| crystal | space group | case | method | remark | result |
|---|---|---|---|---|---|
| monoclinic Ba2HgTeO6 | P2_1/c, monoclinic | migration of the Ba vacancy, ion charge: 2, path: the easiest | ML-HSE06 on a learned potential's paths | - | migration barrier 1.98 eV |
| hexagonal Rb4GeSiS6 | P6_3, hexagonal | - | ML-r²SCAN and r²SCAN+rVV10 | - | total (electronic + ionic) dielectric constant 6.6 |
| (021) monoclinic CuSe2O6 surface | Cc, monoclinic | - | ML-r²SCAN+U+rVV10 | - | ionization potential 7.70 eV |
| PdSb2 (100) deposited on B6P (10-11), fit 2 | - | - | ML-r²SCAN+rVV10 with HSE06 band edges | this method failed a lab check | n-type Schottky barrier height 1.68 eV |
| ScPtSb (100) on MgSe2 (100) | - | - | ML-r²SCAN+rVV10 | this method failed a lab check | work of separation per unit area 1.32 J/m^2 |
| monoclinic C12H14CuBr4O5 | C2, monoclinic | - | ML-r²SCAN+rVV10 | - | predicted energy band gap 1.38 eV |
| RbW3Te3 | P63/m | (11-22) surface | ML-r2SCAN meta-GGA | - | surface energy 0.23 J/m^2 |
| TiSe2 (0001) on Na2PtO2 (011) | - | - | ML-r²SCAN+rVV10 | this method failed a lab check | work of separation per unit area 0.64 J/m^2 |